Surrogate-model predictions

cubic LaSe(100) on an orthorhombic KCuO2(010) substrate by ML-predicted r²SCAN+rVV10 (remark: this method failed a lab check: work of separation) => work of interfacial separation 2.47 J m⁻²
hexagonal Mg(0001) on a tetragonal TaO2(110) substrate by ML-predicted r²SCAN+rVV10 => work of interfacial separation 1.6 J m⁻²
cubic CuCl(110) on a cubic BaF2(110) substrate by ML-predicted r²SCAN+rVV10 => work of interfacial separation 0.2 J m⁻²
anti-Ruddlesden-Popper Ca4P2O(001) on a half-Heusler ThNiSn(100) substrate by ML-predicted r²SCAN+rVV10 => work of interfacial separation 1.8 J m⁻²
R-3c Cr2O3(0001) on Fm-3m NaBr(100) by ML-predicted r²SCAN+rVV10 => work of interfacial separation 0.8 J m⁻²
β-Mo2N(100) on a fcc Ag(111) substrate by ML-predicted r²SCAN+rVV10 => work of interfacial separation 2.23 J m⁻²
P63/mmc NiAs(10-10) on Cmcm CaTi2O4(001) by ML-predicted r²SCAN+rVV10 => work of interfacial separation 1.84 J m⁻²
bcc K(111) on a CaFe2O4-type SrIn2O4(100) substrate by ML-predicted r²SCAN+rVV10 (remark: this method failed a lab check: work of separation) => work of interfacial separation 1.61 J m⁻²
cubic MgAu(111) on an orthorhombic AgCuS(001) substrate by ML-predicted r²SCAN+rVV10 (remark: this method failed a lab check: work of separation) => work of interfacial separation 2.02 J m⁻²
I4/mmm NbPd3(001) on Fm-3m YB12(100) by ML-predicted r²SCAN+rVV10 => work of interfacial separation 5.27 J m⁻²
film of Mg(0001) on Ru-terminated RuSi(111) by ML-predicted r²SCAN+rVV10 (remark: this method has passed no lab check, and failed one on pairs that react) => work of separation (WoS) 2.72 J m⁻²
film of Pd(111) on zinc blende-type SiC(110) by ML-predicted r²SCAN+rVV10 (remark: this method failed its lab check) => work of separation (WoS) 3.8 J m⁻²
film of Pb(001) on Ta3N5(011) by ML-predicted r²SCAN+rVV10 (remark: this method failed its lab check) => work of separation (WoS) 0.71 J m⁻²
monoclinic Y2MoO6(010) on a monoclinic HfSe3(001) substrate by ML-predicted r²SCAN+rVV10 => work of interfacial separation 0.32 J m⁻²
cubic AlP(100) on a monoclinic ZnAs2(100) substrate by ML-predicted r²SCAN+rVV10 => work of interfacial separation 0.92 J m⁻²
orthorhombic LaOS(110) on a tetragonal Cs2HgO2(110) substrate by ML-predicted r²SCAN+rVV10 => work of interfacial separation 0.69 J m⁻²